Machine-learning estimates, not calculations

surrogate r2SCAN+rVV10 predicts that the Co(0001) [P6$_{3}$/mmc]/YCo$_{5}$(10$\bar{1}$0) [P6/mmm] interface has a work of separation of 3.65 J/m².
surrogate r2SCAN+rVV10 predicts that the W(100) [Im$\bar{3}$m]/BaNiF$_{6}$(10$\bar{1}$0) [R$\bar{3}$m] interface (remark: this method failed a lab check: work of separation) has a work of separation of 3.17 J/m².
surrogate r2SCAN+rVV10 predicts that the Hf(0001)–anti-anatase-type Mo$_{2}$N(001) interface (remark: this method has passed no lab check, and failed one on pairs that react) has a work of separation of 4.36 J/m².
surrogate r2SCAN+rVV10 predicts that the WO$_{3}$(001) [P4/nmm]/BaO$_{2}$(001) [I4/mmm] interface has a work of separation of 0.41 J/m².
surrogate r2SCAN+rVV10 gives the Pt(100) [Fm$\bar{3}$m]/TmIn$_{3}$(100) [Pm$\bar{3}$m] interface a work of separation of 4.37 J/m².
surrogate r2SCAN+rVV10 gives P4/nmm InBi(001) on P63/mmc Ru(10-11) a work of separation of 2.41 J/m².
surrogate r2SCAN+rVV10 gives the HfSi(001) [Pnma]/Rb$_{2}$PbCl$_{6}$(110) [Fm$\bar{3}$m] interface (remark: this method failed a lab check: work of separation) a work of separation of 1.59 J/m².
surrogate r2SCAN+rVV10 predicts that the YZn(111) [Pm$\bar{3}$m]/Cu$_{3}$Au(111) [Pm$\bar{3}$m] interface has a work of separation of 2.88 J/m².